Estimates from a network trained on simulations for materials that may not exist (not simulated directly).

formula	functional	remark	static dielectric constant
Sn$_{14}$Ge$_{24}$Se$_{62}$ glass	ML-r²SCAN	a learned potential made the glass	15.2
melt-quenched amorphous Ge0.3As0.19S0.51	ML-r²SCAN	a learned potential made the glass	10.1
melt-quenched amorphous Ti0.74Y0.26O1.87	ML-r²SCAN	a learned potential made the glass	27.7
melt-quenched amorphous Si0.42B0.35Y0.23O1.71	ML-r²SCAN	a learned potential made the glass	6.79
melt-quenched amorphous Ge0.11Si0.58Se0.31	ML-r²SCAN	a learned potential made the glass	11.8
melt-quenched amorphous zirconium hafnium oxide (Hf/(Zr+Hf) = 0.13)	ML-r²SCAN	a learned potential made the glass	23.7
amorphous Si73Hf27 oxynitride with 31% N	ML-r²SCAN	a learned potential made the glass	8.4
amorphous Fe42C28H21O9 at 2.292 g/cm³	ML-r²SCAN	a learned potential made the glass	13.2
melt-quenched amorphous Ge0.14Sb0.15Se0.62S0.09	ML-r²SCAN	a learned potential made the glass	12.5
melt-quenched amorphous Si0.85Ca0.09Al0.06O1.88	ML-r²SCAN	a learned potential made the glass	4.74
amorphous B48Al26Cu21Li5 oxide	ML-r²SCAN	a learned potential made the glass	6.30
melt-quenched amorphous Hf0.69Y0.16B0.15O1.84	ML-r²SCAN	a learned potential made the glass	17.2
melt-quenched amorphous Ta0.5Al0.25Zr0.16Ge0.09O2.12	ML-r²SCAN	a learned potential made the glass	14.9
amorphous Al48Si33Ti19 oxide	ML-r²SCAN	a learned potential made the glass	8.1
melt-quenched amorphous Ge0.15Se0.48S0.37	ML-r²SCAN	a learned potential made the glass	6.43
melt-quenched amorphous Ta0.48Hf0.29Zr0.23O2.24	ML-r²SCAN	a learned potential made the glass	19.6